{"compound": "triclinic intermetallic Zn₂Ga₄Al₅(001) surface", "space_group": "No. 2", "method": "ML-r²SCAN", "r²SCAN ΔE_ads(N) [eV]": -0.2}
{"compound": "BaMn4AlNi4Se2", "space_group": "P1", "system": "(100) surface", "method": "ML-RPBE", "S adsorption energy (RPBE) [eV]": -1.8}
{"compound": "tetragonal intermetallic La₃In₇Ag₂Rh₈(103) surface", "space_group": "No. 107", "method": "ML-r²SCAN", "r²SCAN ΔE_ads(H) [eV]": -0.7}
{"compound": "MnCuAuGa", "space_group": "R3m", "system": "(0001) surface", "method": "ML-RPBE", "H adsorption energy (RPBE) [eV]": 0.2}
{"compound": "tetragonal intermetallic Fe₂HfAl(112) surface", "space_group": "No. 139", "method": "ML-RPBE", "H adsorption energy (RPBE) [eV]": -0.7}
{"compound": "tetragonal LaIrGe₃ (lanthanum iridium germanide)", "space_group": "No. 107", "system": "(100)-oriented surface", "method": "an ML model of the study of adsorption in HSE06+D4 (starting from r2SCAN's structures)", "O* adsorption energy ΔE_ads (hybrid DFT, HSE06+D4) [eV]": -1.0}
{"compound": "orthorhombic NiMoP (nickel molybdenum phosphide)", "space_group": "No. 33", "system": "(100)-oriented surface", "method": "an ML model of the study of adsorption in HSE06+D4 (starting from r2SCAN's structures)", "H* adsorption energy ΔE_ads (hybrid DFT, HSE06+D4) [eV]": -0.9}
{"compound": "SrAuIn", "space_group": "P-62m", "system": "(11-20) surface", "method": "an ML model of the study of adsorption in HSE06+D4 (starting from r2SCAN's structures)", "E_ads of CO (HSE06+D4) [eV]": -0.8}
{"compound": "orthorhombic In₃BiSe₂ (indium bismuth selenide)", "space_group": "No. 71", "system": "(001)-oriented surface", "method": "an ML model of the study of adsorption in HSE06 (starting from r2SCAN's structures)", "E_ads(S) from HSE06 [eV]": 0.1}
{"compound": "orthorhombic Pd₅As₃ (palladium arsenide)", "space_group": "No. 38", "system": "(100)-oriented surface", "method": "ML-RPBE", "H adsorption energy (RPBE) [eV]": 0.0}
{"compound": "tetragonal intermetallic Ca₂Ag₃InGa₄(112) surface", "space_group": "No. 115", "method": "an ML model of the study of adsorption in HSE06+D4 (starting from r2SCAN's structures)", "E_ads of OH (HSE06+D4) [eV]": -1.1}
{"compound": "orthorhombic ZrCuGe (zirconium copper germanide)", "space_group": "No. 62", "system": "(101)-oriented surface", "method": "ML-RPBE", "E_ads of CO (RPBE) [eV]": -1.7}